Mg4Nb6Mo6In2C9 (001) surface in No. 12 by an ML model of the study of adsorption in HSE06+D4 (starting from r2SCAN's structures) → ΔE_O* (HSE06+D4) -0.68 eV
Y2Sc2SnSiS (001) surface in No. 12 by ML-RPBE → adsorption energy of OH calculated with the RPBE functional -1.66 eV
MgCu2Pd (110) surface in No. 225 by an ML model of the study of adsorption in HSE06 (starting from r2SCAN's structures) → adsorption energy E_ads of H at the HSE06 level -0.44 eV
Rh (111) surface in No. 225 by ML-RPBE → adsorption energy of OOH calculated with the RPBE functional 3.53 eV